an ML model of the study of adsorption in HSE06+D4 (starting from r2SCAN's structures) gives the (101) facet of TbIrSi3 (Pnma) a ΔE_ads of S (HSE06-D4) of -2.27 eV.

ML-r2SCAN predicts that the (001) surface of Ni26I8N9 (Cm) has a *COOH adsorption energy ΔE from r2SCAN of -0.44 eV.

ML-RPBE gives the (001) surface of La5RhGa2 (I4/mcm) a ΔE_S (RPBE) of -3.33 eV.

ML-RPBE predicts that the (0001) facet of Ni8AlSi2 (R-3c) has a ΔE_O (RPBE) of 0.22 eV.

ML-BEEF-vdW, on RPBE's structures gives the (001) surface of Sc3Pd2Zn9 (Immm) a CO adsorption energy (BEEF-vdW) of -1.40 eV.

ML-RPBE gives the (10-17) surface of Mo3Se3I (R-3) an adsorption energy of OH calculated with the RPBE functional of 0.23 eV.

an ML model of the study of adsorption in HSE06+D4 (starting from r2SCAN+rVV10's structures) predicts that the (221) surface of Ba3AlBi3 (P-1) has a ΔE_ads of S (HSE06-D4) of -1.51 eV.

an ML model of the study of adsorption in HSE06+D4 (starting from r2SCAN's structures) gives the (001) facet of CaSc2O4 (Pnma) a ΔE_ads of F (HSE06-D4) of 0.67 eV.

ML-r2SCAN gives the (11-21) surface of BLu3O6 (P321) an E_ad of F using r²SCAN of -0.72 eV.

an ML model of the study of adsorption in HSE06+D4 (starting from r2SCAN's structures) predicts that the (110) facet of PrRh2In (Fm-3m) has a ΔE_ads of H (HSE06-D4) of -0.98 eV.

ML-RPBE gives the (110) facet of PuY3Mn4O12 (Im-3) a ΔE_Cl (RPBE) of -1.21 eV.

an ML model of the study of adsorption in HSE06+D4 (starting from r2SCAN's structures) gives the (11-1) facet of Sc3Nb3C5 (Cm) a ΔE_ads of H (HSE06-D4) of -1.19 eV.